Values estimated by a neural network for possibly hypothetical materials:

| Crystal | Method | Remark | Density [g/cm³] |
|---|---|---|---|
| a-Ge3As14Sb41Te42 | ML-r2SCAN+rVV10 | a learned potential made the glass | 5.83 |